crystal, space group, system, method, remark, result
1L MoSe₂ on a Hf(101̄0) electrode, -, -, ML-r²SCAN+rVV10 with HSE06 band edges, this method failed a lab check, n-type Schottky barrier height 0.87 eV
BeSnH4, I41/a, (001) surface, ML-r²SCAN, -, IP 5.72 eV
ordered Ge₂.₇₅Si₀.₂₅Sb₄, R3, -, ML-r²SCANh, -, predicted E_gap 0.75 eV
stack with a mixed oxide of cerium (50%) and lanthanum (50%) between amorphous SiO₂ and amorphous HfO₂ at a coverage of 3.6×10¹⁴ cations/cm², -, -, ML-r²SCAN, a learned potential made the glass; this method failed a lab check; the HfO2 is largely crystalline, ΔVT -0.541 V
Hf3Ga2Ni6Bi, Fm-3m, -, ML-r²SCAN, -, predicted E_gap 0.00 eV
C₁₀H₆BrN₃S, P1̄, -, ML-r²SCAN+rVV10, -, ΔEf 0.11 eV/atom
Mn₆Fe₂CoO₉, Pa3̄, -, ML-r²SCAN+U, -, predicted E_gap 1.43 eV
La₂₄FeCo₃Pd₈, P1, -, ML-r²SCAN, -, ΔEf -0.32 eV/atom